Machine-learning estimates, not calculations

Crystal & Symmetry & System & Functional & Result \\
\hline
diamond cubic Si & Fd-3m & Cu_i interstitial beside platinum in place of one silicon atom & ML-predicted HSE06 & binding energy for E_F pinned at the valence band's top 0.05 eV \\
low quartz (SiO2) & - & C-on-Si substitution with the C interstitial as its nearest neighbour & ML-estimated HSE06 & energy lowering upon pairing, C_Si(0) + C_i(0) → C_Si–C_i(0) 2.35 eV \\
Si2N2O & Cmc21 & Al_Si substitutional defect as a nearest neighbour of one Ca atom in place of a host Si atom & ML-estimated HSE06 & association energy for Al_Si(-1) + Ca_Si(-2) → Al_Si–Ca_Si(-3) -1.47 eV \\
HfZrO4 & Pc & Cr_i defect as a nearest neighbour of a vacancy left by a missing Zr atom, an ordered alloy & surrogate HSE06 & binding energy of the neutral pair 8.37 eV \\
rutile TiO2 & - & barium at a titanium site paired with a H_i interstitial & surrogate HSE06 & binding energy (positive if they attract) (Fermi level at mid-gap) 0.19 eV \\
alpha-Al2O3 & - & C on O's site next to Sn on Al's site & ML-predicted HSE06 & energy gain upon C_O(+4) + Sn_Al(+1) → C_O–Sn_Al(+5) -1.22 eV \\
Cu2O & Pn-3m & Si at a site normally held by Cu immediately neighbouring Be at a site normally held by Cu & surrogate HSE06 & binding energy (positive if they attract) (Fermi level at mid-gap) -0.21 eV \\
o-HfO2 & Pca21 & nearest-neighbour pair of a single P atom replacing O and interstitial K & ML-HSE06 & stabilization energy of the pair in P_O(-1) + K_i(-1) → P_O–K_i(-2) 0.44 eV \\